Estimates, from a fitted model

Columns: ML-estimated refractive index n; ML-estimated band gap [electron volts]; ML-estimated thermal conductivity k [W/(m K)]
CsTaO3 | 2.02, 3.86, 3.24
Tl3SbSe4 | 3.45, 1.15, 0.360
monoclinic Fe(HSe)3 (#14) | 2.48, 1.89, 1.76
Rb2NiSi4O10 (P212121) | 1.56, 5.12, 1.95
orthorhombic RbTiIO5 (#33) | 1.96, 3.14, 1.01
K3LiCSN2 | 1.72, 3.42, 1.55
CaCu3Ti3.8Fe0.2O12 | 2.58, 1.54, 3.20
BaGeP2 | 3.14, 1.48, 4.14
Ba2NaTeF9 | 1.49, 5.74, 0.76
triclinic P2PtSe4O16 (#2) | 1.91, 2.72, 2.77
Sr0.95Fe0.09Nb1.91Ti0.05Ta0.01O6 | 2.20, 2.89, 2.03
CuSeO4 | 1.87, 2.68, 3.10
Sr2ZnSeO6 | 1.90, 3.85, 2.44
BaCu(CO3)2 | 1.73, 3.03, 2.21
Mn2Ga3Si5H3O18 | 1.68, 5.00, 2.77
LuBr3 | 1.87, 5.25, 1.48
HfZnB2O6 | 1.87, 5.98, 6.1
Ag6W10O33 | 2.26, 3.11, 1.84
Cs2ScNaF6 | 1.47, 9.21, 1.37
Rb3Al7O12 | 1.61, 6.56, 3.33
Na2BBrH4O4 | 1.55, 5.86, 1.57
SbNO2Cl6 | 1.81, 2.62, 0.90
V2Ca3WBa3O14 | 1.92, 2.97, 1.30
NaTlS | 2.55, 1.86, 0.89